## C6K4CsNO3 [P21/c], N vacancy
ML-r2SCAN+rVV10 with HSE06 band edges results
remark: further charges may be stable
(+/0) donor level above the valence band: 2.1 eV

## Mn6AlGe [P-4m2], neutral Mn vacancy, Mn-rich
ML-r²SCAN results
E_f: 1.1 eV

## Cu₈Pt₁₈O₄₁(BO₃)₂ [C2]
ML-r²SCAN results
high-frequency relative permittivity: 8

## crystalline RhMo/a-HfO₂, interfacial oxygen 4.5 nm⁻²
ML-r²SCAN results
remark: a learned potential made the glass
unrelaxed work of separation: 2.7 J/m²

## RbCaPO4 [Pna21]
ML-r²SCAN results
high-frequency relative permittivity: 2.5

## V₃Co₃Pt₂ [Pmmm]
ML-r²SCAN results
estimated bandgap: 0.0 eV

## monolayer WSi2N4 on TiC(100)
ML-r2SCAN+rVV10 with HSE06 band edges results
remark: this method failed a lab check
Φ_Bn: 1.4 eV

## rhombohedral RbHoSe₂(101̄1) deposited on cubic TiN(100)
ML-r2SCAN+rVV10 results
remark: this method failed a lab check
interface separation energy: 0.4 J/m²

## K3LiGeO4 [Pbca], (100) surface
ML-r²SCAN results
surface energy σ: 0.5 J/m²

## ScGaO3 [R-3c], interstitial Ga, in the growth that favours it most
ML-r2SCAN with HSE06 band edges results
remark: further charges may be stable
midgap formation energy: 2.6 eV

## LuSc₂In₆Bi₃S₁₈ [P2₁/m]
ML-HSE results
estimated bandgap: 2.3 eV

## Dy₂Pd₂Ga(051) slab [Immm]
ML-r²SCAN results
workfunction: 3.5 eV

## Mg [P6/mmm], dilute Mn solute
ML-r²SCAN results
E_sol relative to the pure solute element: 0.4 eV

## P-3m1 TiSe2(0001) on P4/nmm Ba2OTe(001)
ML-r2SCAN+rVV10 with HSE06 band edges results
remark: this method failed a lab check
Φ_Bn: 2.3 eV

## amorphous Sb18Sn14Se68
ML-r2SCAN with HSE06's shift results
remark: a learned potential made the glass; this method failed a lab check
estimated optical band gap (Tauc): 1.2 eV

## GeTeS(001) slab [P1̄]
ML-r2SCAN+D4 results
ionization potential (IP): 5.5 eV